Rough figures, taken from calculations and perturbed at random

Compound  Space group  System  Theory  Remark  Result
zinc-blende InP  -  nearest-neighbor pair of Si substituting for In and an O atom occupying a P site  approximate HSE06  -  binding energy (positive if they attract) (between neutral defects) 0.87 eV
GaP  F-43m  Se migration by the vacancy mechanism, zinc-blende, on P's site, paired with a vacancy of P, charge -2  approximate HSE06  -  migration barrier (in all three dimensions) 3.29 eV
diamond-cubic Ge  Fd-3m  nearest-neighbor pair of nitrogen in place of one germanium atom and boron replacing a germanium atom  approximate HSE06  -  neutral-state association energy 0.46 eV
2H-AlN  -  Y on Al's site next to a vacancy of N  approximate HSE06  -  binding energy for Y_Al(0) + v_N(0) → Y_Al–v_N(0) 1.32 eV
c-BAs  -  B vacancy  approximate HSE06  -  -1/-2 transition level relative to the CBM (downward) 0.47 eV
diamond cubic Si  Fd-3m  complex of Zn at a site normally held by Si and O at an interstitial site at nearest-neighbour separation  approximate HSE06  -  ε(0/-1) above the valence band maximum 0.54 eV
C  Fd-3m  vacancy left by a missing C atom and the Si_C substitutional defect on neighbouring sites  approximate HSE06  -  +1/0 level, VBM-referenced -0.2 eV
rhombohedral YOF  -  -1 state of P on interstitial sites  approximate r2SCAN  -  kinetic barrier to long-range diffusion (in all three dimensions) 0.86 eV
wurtzite GaN  P63mc  As on N's site next to Ge on Ga's site  approximate HSE06  -  neutral binding energy -0.23 eV
BeO  -  interstitial H atom in the -1 charge state, wurtzite  approximate HSE06  -  hopping barrier for long-range diffusion (within the (0 0 1) plane) 1.21 eV
bixbyite In2O3  -  S substituting for O  approximate HSE06  the host may rearrange around S_O(+6); S_O(+6) may not be converged; the host may rearrange around S_O(+4); S_O(+4) may not be converged  CBM-referenced depth of ε(+6/+4) 1.57 eV
Cu  Fm-3m  Zr migration by the vacancy mechanism, fcc, on Cu's site, paired with a vacancy of Cu  approximate r2SCAN  -  migration barrier (in all three dimensions) 0.37 eV